Estimated by a model fitted to DFT

Within ML-estimated HSE06, W on the Si site paired with a Si vacancy carrying total charge -1 in SiC in F-43m (3C) is found to have a migration barrier of 4.3 eV.